crystal, symmetry, functional, states at the Fermi level [per eV per atom]
GaZnPr, "P6_3/mmc, No. 194", ML-r2SCAN, 0.422
Mo2Cu3Zn6Al13, "P-1, No. 2", ML-r2SCAN, 0.247